ML estimates for possibly hypothetical materials.

Crystal & Space group & Case & Functional & Result \\
\hline
O4PSn(10-1) surface & C2, No. 5 & - & an ML model of the study of adsorption in HSE06 (starting from r2SCAN's structures) & CO adsorption energy (HSE06) -0.4 eV \\
FeIr5Sc2Si2(311) surface & P4/mbm, No. 127 & - & an ML model of the study of adsorption in HSE06 (starting from r2SCAN's structures) & H2O adsorption energy (HSE06) -0.9 eV \\
O24Sb3Sc11(1-21) surface & P1, No. 1 & - & ML-RPBE & energy of nitrogen adsorption with the revised Perdew–Burke–Ernzerhof (RPBE) functional 1.7 eV \\
La3N3SiZr4(10-1) surface & P21/c, No. 14 & - & an ML model of the study of adsorption in HSE06+D4 (starting from r2SCAN's structures) & S adsorption energy (HSE06+D4) -3.8 eV \\
Ni2MgGa & Fm-3m & (110) surface & ML-RPBE & CH3 adsorption energy using the revised PBE functional of Hammer, Hansen and Nørskov 0.8 eV \\
BaN4ZnZr2(001) surface & Cmcm, No. 63 & - & ML-RPBE & energy of carbon adsorption with the revised Perdew–Burke–Ernzerhof (RPBE) functional 3.2 eV \\
Mg2NiO6S(01-12) surface & P3m1, No. 156 & - & ML-BEEF-vdW, on RPBE's structures & S adsorption energy (BEEF-vdW) 0.6 eV \\
Co2GeHf2Pt15Ru(103) surface & I4/mmm, No. 139 & - & an ML model of the study of adsorption in HSE06 (starting from r2SCAN's structures) & CO adsorption energy (HSE06) -2.0 eV \\
Pt3S2(10-14) surface & R32, No. 155 & - & ML-r2SCAN & energy of adsorption of CO (r²SCAN meta-GGA) -1.4 eV \\
As6NiPd2(0001) surface & P-6m2, No. 187 & - & ML-RPBE & CH3 adsorption energy using the revised PBE functional of Hammer, Hansen and Nørskov 0.7 eV \\
Al2Cr3NaS8(11-20) surface & R3m, No. 160 & - & ML-RPBE & energy of hydrogen adsorption with the revised Perdew–Burke–Ernzerhof (RPBE) functional 0.2 eV \\
NbRh3(001) surface & Pmmn, No. 59 & - & ML-r2SCAN & r2SCAN-calculated hydrogen adsorption energy ΔE_H -0.8 eV \\
Al2Mo(110) surface & Cmcm, No. 63 & - & an ML model of the study of adsorption in HSE06+D4 (starting from r2SCAN's structures) & H adsorption energy (HSE06+D4) -0.6 eV \\
Zn3HfS4 & P-43m & (100) surface & ML-RPBE & energy of hydrogen adsorption with the revised Perdew–Burke–Ernzerhof (RPBE) functional 0.0 eV \\
Ge2Pt2Sm(001) surface & I4/mmm, No. 139 & - & an ML model of the study of adsorption in HSE06+D4 (starting from r2SCAN's structures) & H adsorption energy (HSE06+D4) -0.3 eV \\
Ba3YRu2O9 & P-3m1 & (0001) surface & ML-RPBE & energy of hydrogen adsorption with the revised Perdew–Burke–Ernzerhof (RPBE) functional -0.7 eV \\
CsHfTe2(0001) surface & P-3m1, No. 164 & - & ML-RPBE & energy of oxygen adsorption with the revised Perdew–Burke–Ernzerhof (RPBE) functional -0.7 eV \\
Cu3KO4(010) surface & Pmm2, No. 25 & - & ML-r2SCAN & r2SCAN-calculated chlorine adsorption energy ΔE_Cl -0.3 eV \\
Au2Ca2GeSc3Si5(010) surface & Immm, No. 71 & - & an ML model of the study of adsorption in HSE06 (starting from r2SCAN's structures) & O adsorption energy (HSE06) -1.4 eV \\
Sr6NiFeO2 & Fm-3m & (110) surface & ML-RPBE & energy of oxygen adsorption with the revised Perdew–Burke–Ernzerhof (RPBE) functional -2.0 eV \\
In2Ga3Sn & C2/c & (310) surface & ML-RPBE & energy of hydrogen adsorption with the revised Perdew–Burke–Ernzerhof (RPBE) functional 0.4 eV \\
Ag6Au4Cu3Sb5(11-23) surface & R-3, No. 148 & - & ML-r2SCAN & r2SCAN-calculated hydrogen adsorption energy ΔE_H 0.0 eV \\
ordered Sc2Te1.5Se1.5(11-20) surface & R3m, No. 160 & - & ML-r2SCAN & energy of adsorption of CH3 (r²SCAN meta-GGA) 0.6 eV \\
Mg2VAl & Fm-3m & (110) surface & ML-r2SCAN & r2SCAN-calculated hydrogen adsorption energy ΔE_H -0.6 eV \\
Cu4GaNi15(115) surface & P4/mmm, No. 123 & - & an ML model of the study of adsorption in HSE06+D4 (starting from r2SCAN's structures) & energy of adsorption of CO from the D4-corrected HSE06 hybrid functional -2.1 eV \\
NaSSe2(100) surface & P21/m, No. 11 & - & ML-RPBE & energy of oxygen adsorption with the revised Perdew–Burke–Ernzerhof (RPBE) functional 1.6 eV \\
AgAl6Sr(110) surface & P4/mmm, No. 123 & - & ML-RPBE & energy of oxygen adsorption with the revised Perdew–Burke–Ernzerhof (RPBE) functional -1.8 eV \\
ZrSiCr & Imma & (011) surface & ML-RPBE & CO adsorption energy using the revised PBE functional of Hammer, Hansen and Nørskov -2.1 eV \\
AsCoSb(100) surface & P21/c, No. 14 & - & ML-r2SCAN & r2SCAN-calculated fluorine adsorption energy ΔE_F -0.2 eV \\
Sc5IrBi2 & Pnma & (001) surface & ML-RPBE & energy of hydrogen adsorption with the revised Perdew–Burke–Ernzerhof (RPBE) functional -0.8 eV \\
AlLa3O6(100) surface & Cmc21, No. 36 & - & an ML model of the study of adsorption in HSE06 (starting from r2SCAN's structures) & H adsorption energy (HSE06) 0.5 eV \\
Hf3N2(01-14) surface & R-3c, No. 167 & - & an ML model of the study of adsorption in HSE06+D4 (starting from r2SCAN's structures) & S adsorption energy (HSE06+D4) -3.9 eV \\